To the reader: each result here is what a machine-learned model estimates the named functional would give, not a calculation or measurement. Some random noise has been added.

Based on estimated HSE06, the E_b (> 0 is attractive) for neutral defects for Nb in an interstitial position neighboring substitutional Na in diamond-cubic Ge (Fd3̄m) is estimated at 2.86 eV.
Our estimated r2SCAN estimate of the relaxed work of separation (cost per unit area of detaching the film, with the impurity on the more favourable face) for FeSi-type CoSi (110) covered first with Zr at a dose of 3.7e14 cm^-2 and then with Cd (0001) (remark: not checked against measurements) is 1.3 J/m^2.
The estimated r2SCAN value of the solute segregation energy (energy with the dopant at its preferred interface site less that with it in the semiconductor) for one Te atom in place of a host Si atom where Sn meets Si (110) (remark: an idealized interface) is -1.70 eV.
For IrSn2 (relaxed from COD 9009019) on Si (110) with substitutional P at the interface (remark: an idealized interface), we find the estimated r2SCAN bulk-to-interface transfer energy (dopant energy at the best interface site minus that in the semiconductor) to be -0.9 eV.
With estimated HSE06, the interstitial trapping energy (energy before capture minus energy after, neutral charge states throughout) for diamond-cubic germanium containing interstitial Co attached to the dopant-decorated vacancy Be3V is about 1.4 eV.
The short answer is that the estimated r2SCAN best-site segregation energy (interface minus semiconductor interior) for the Li_i defect sitting between the Zn film and the Si (001) surface (remark: an idealized interface) is -0.84 eV.
Method: estimated HSE06; property: binding energy (positive if they attract) (between neutral defects); structure: Cu on Ge's site next to Sb on Ge's site in zinc-blende SiGe (F-43m, an ordered alloy); value: 0.9 eV.
For interstitial Mo next to interstitial N in diamond-cubic Ge (Fd-3m), we find the estimated HSE06 pairing energy (positive means attraction) for neutral defects to be about 1.8 eV.
Going by estimated HSE06, the E_bind (neutral defects, > 0 is attractive) for an oxygen dopant on a phosphorus site neighboring a chromium interstitial defect in GaP (gallium phosphide) should be 0.87 eV.
For K (110) deposited over 6.7e14 Cl atoms per square centimetre on Ta-terminated TaN (0001) (tungsten carbide type) (remark: this method has passed no lab check, and failed one on pairs that react), the relaxed work of separation (impurity left on the energetically preferred surface) at the estimated r2SCAN+rVV10 level of theory is 0.62 J/m^2.
Turning to ZrGe (FeB type) on Si (001) with interstitial H at the interface (remark: an idealized interface), the estimated r2SCAN minimum segregation energy (interface minus semiconductor interior, at the most favourable site) amounts to -1.00 eV.
Using estimated HSE06, we find that the binding energy (positive if they attract) (between neutral defects) for a pair made of Co at the Si position and a Cr interstitial defect (Co_Si–Cr_i) in zincblende SiGe (an ordered alloy) is 2.5 eV.
In estimated r2SCAN, the segregation energy per atom (most stable interface position minus a position inside the semiconductor) associated with an interface between Mg (hcp) and Si (001) containing Ni at an interstitial site (remark: an idealized interface) is -1.0 eV.
Within estimated r2SCAN, the interface segregation energy (referenced to the dopant inside the semiconductor, negative if the best interface site attracts it) for a substitutional Te atom in the interfacial region of ScGa3 (relaxed from COD 1523115)/Si (110) (remark: an idealized interface) comes to -3.00 eV.
